Machine-learning estimates, not calculations

We ran ML-estimated HSE06 hybrid DFT on the Ca–Hf complex ($\mathrm{Ca_{Zr}}$–$\mathrm{Hf_{Zr}}$) in monoclinic zirconium oxide and found that its association energy ($\mathrm{Ca_{Zr}}$ (q = 0) + $\mathrm{Hf_{Zr}}$ (q = 0) -> ($\mathrm{Ca_{Zr}}$–$\mathrm{Hf_{Zr}}$) (q = 0), positive if bound) is 0.02 eV.

We ran surrogate HSE06 hybrid DFT on the N–N complex ($\mathrm{N_{O}}$–$\mathrm{N_{i}}$) in α-quartz silicon dioxide and found that its association energy (p-type limit, E$_{F}$ = E$_{v}$, positive if bound) is 1.46 eV.

We ran ML-estimated HSE06 hybrid DFT on a defect pair of vanadium incorporated on the Si sublattice and a Li interstitial defect in 3C-carborundum (F-43m) and found that its association energy (n-type limit, E$_{F}$ = E$_{c}$, positive if bound) is 0.94 eV.

We ran estimated HSE06 hybrid DFT on Te on N's site next to interstitial vanadium (V, which isn't a vacancy) in beta-Si3N4 (P63/m) and found that its association energy (neutral pair from neutral constituents, positive if bound) is 1.84 eV.